A fitted model's guesses for possibly hypothetical materials (not simulated directly)

Q: What does ML-r2SCAN give for ScFe₅Mo₉Pt₃Rh₂ (P4/mmm)?
A: The ΔH_f is -0.1 eV per atom.

Task: estimate the ML-r²SCAN with HSE06 band edges result for S vacancy in BaCaS2 (R3m) (in the growth that favours it most) (remark: further charges may be stable).
Answer: formation energy ΔE_f with the Fermi level at the center of the bandgap -1.0 eV

Task: estimate the ML-r²SCAN with HSE06 band edges result for platinum silicide on O-terminated diamond(001) (remark: this method failed a lab check).
Answer: n-type Schottky barrier 3.0 eV

Task: estimate the ML-r²SCAN with hybrid band edges result for the Ga₀.₇Zr₀.₃O₁.₆₅/gallium nitride heterojunction (remark: a learned potential made the glass; this method failed a lab check).
Answer: CBO (Ga₀.₇Zr₀.₃O₁.₆₅ − GaN) 0.9 eV

Q: What does ML-r2SCAN give for Ba₇SrZn₁₆InGa₈Au₇ (R3m)?
A: The ω_p is 3.0 eV.

Task: estimate the ML-r²SCAN+rVV10 result for monoclinic Bi₂In₄S₉(101) with a tetragonal Ga₂AsP(112) [zincblende (110)] overlayer, coincidence cell 3 (remark: this method failed a lab check).
Answer: interfacial work of separation 0.5 J m-2

Q: What does ML-r²SCAN with HSE06 band edges give for platinum monogermanide on zinc sulfide (001) (remark: this method failed a lab check)?
A: The n-type Schottky barrier is 1.6 eV.

Q: What does ML-r2SCAN give for the (101̄0) face of molybdenum oxide Mo₉O₁₁ (P6₃/m)?
A: The WF is 5.0 eV.

Q: What does ML-r2SCAN give for Na₃H₉RhAu₃ (I4mm)?
A: The predicted E_g is 0.8 eV.

Q: What does ML-r2SCAN give for the (010) face of potassium sulfide K₂S₅ (Pnma)?
A: The specific surface energy is 0.2 J m-2.

Q: What does ML-r2SCAN give for Sr₃SnOSe₄ (Pa3̄)?
A: The ε(0) is 13.

Q: What does ML-r2SCAN give for a neutral O vacancy in calcium ruthenium oxide Ca₃Ru₂O₇ (Ccce) (under oxygen-rich conditions)?
A: The formation energy E_f is 3.8 eV.